Surrogate-model predictions

Q: What does surrogate HSE06 give for the nearest-neighbour configuration of interstitial Fe and one Mn atom in an interstitial position in hexagonal La2O3 (remark: shallow levels aren't counted)?
A: The transition level above valence band (+6/+5) is 1.07 eV.

Q: What does estimated HSE06 give for Au_int [+1] in GaP (F-43m) (zinc-blende)?
A: The energy barrier for diffusion (excluding formation) is 0.51 eV.

Q: What does estimated HSE06 give for one Na atom in an interstitial position as a nearest neighbour of a single K interstitial in alpha-quartz SiO2 (remark: shallow levels aren't counted)?
A: The CBM-referenced depth of ε(+2/0) is 2.65 eV.

Q: What does estimated HSE06 give for the Be_i defect in the first coordination shell of the Co interstitial in α-Al2O3?
A: The complex binding energy, Be_i(+2) + Co_i(+2) → Be_i–Co_i(+4) is -1.25 eV.

Task: estimate the ML-estimated HSE06 result for the 1NN complex of the Be_Ga substitutional defect with Mn at a site normally held by Ga in monoclinic Ga2O3.
Answer: neutral complex dissociation energy 1.07 eV

Q: What does ML-predicted r2SCAN give for mobile interstitial Li, q = +1 in ZnS (zinc-blende)?
A: The migration energy is 0.57 eV.

Q: What does surrogate HSE06 give for a complex of Re in place of one Hf atom and an extra, interstitial Cu atom in monoclinic HfO2 (remark: shallow levels aren't counted)?
A: The transition level above valence band (+3/+2) is 2.31 eV.

Q: What does surrogate HSE06 give for substitutional Au on the C site next to B occupying one C site in 4H-SiC (remark: shallow levels aren't counted)?
A: The ε(-1/-2) referenced to the valence band edge is 2 eV.

Task: estimate the ML-estimated HSE06 result for Cl on the N site next to interstitial O in BN (F-43m) (remark: shallow levels aren't counted).
Answer: ε(0/-1) − E_V 5.78 eV

Q: What does ML-estimated HSE06 give for the 1NN complex of Be at a site normally held by Hf with Re at a site normally held by Si in zircon-type HfSiO4 (remark: shallow levels aren't counted)?
A: The E(-3/-4) − E_VBM is 7.07 eV.

Q: What does ML-HSE06 give for the 1NN complex of the Cl_i defect with Al on the C sublattice in diamond (C) (remark: shallow levels aren't counted)?
A: The transition level above valence band (0/-1) is 4.22 eV.

Task: estimate the surrogate r2SCAN result for the 0 state of interstitial Ru atoms in rhombohedral LiTaO3.
Answer: migration barrier 1.33 eV

Q: What does estimated HSE06 give for a single C atom replacing O immediately neighbouring the Si_Zn substitutional defect in wurtzite ZnO (P63mc)?
A: The binding energy (positive if they attract) (C_O(-1) + Si_Zn(+2) + e⁻ → C_O–Si_Zn(0)) is 1.73 eV.

Task: estimate the surrogate HSE06 result for Na on Hf's site next to P on Hf's site in Hf0.5Zr0.5O2 in hafnia's polar orthorhombic form, with Hf and Zr in alternate (001) planes.
Answer: Fermi-level-dependent binding energy at the conduction band's bottom -0.74 eV

Task: estimate the ML-predicted HSE06 result for Be on the W sublattice adjacent to the La-on-W substitution in bulk 2H-WS2.
Answer: binding energy (positive if they attract) (Be_W(0) + La_W(0) → Be_W–La_W(0)) 2.01 eV

Task: estimate the ML-predicted HSE06 result for the F_Se-V_Se complex in bulk 2H-WSe2 (remark: shallow levels aren't counted).
Answer: +1/0 level, VBM-referenced 0.63 eV